Estimated by a model fitted to DFT

When a Fe-for-C substitution adjacent to a Pt-for-C substitution (Fe_C–Pt_C) in 4H-silicon carbide is calculated with ML-predicted hybrid DFT (HSE06), the binding energy (positive if they attract) (Fe_C(+1) + Pt_C(+1) → Fe_C–Pt_C(+2)) is 0.94 eV.

When a F-for-O substitution adjacent to the Na interstitial (F_O–Naᵢ) in hafnium oxide (Pca2₁) is calculated with estimated hybrid DFT (HSE06), the binding energy (positive if they attract) (F_O(-1) + Na_i(+1) → F_O–Na_i(0)) is 0.57 eV.

When a Cd-for-Al substitution adjacent to the Ni interstitial (Cd_Al–Niᵢ) in aluminum nitride is calculated with ML-estimated hybrid DFT (HSE06), the binding energy (positive if they attract) (Cd_Al(-1) + Ni_i(0) → Cd_Al–Ni_i(-1)) is 0.32 eV.

We ran estimated hybrid DFT (HSE06) on a B-for-Si substitution adjacent to the O self-interstitial (B_Si–Oᵢ) in α-quartz silica and found that its binding energy (positive if they attract) (between neutral defects) is 1.99 eV.